A fitted model's guesses for real and hypothetical materials.

According to ML-r²SCAN, the (221) surface of Ti8C3N2 (#12) has a surface energy γ of 2.11 J/m^2.
At the ML-r²SCAN level, Sr16Nb7ReIr8O48 (#11) (remark: without LO-TO splitting) shows a highest-frequency Γ mode without LO–TO splitting of 819 cm-1.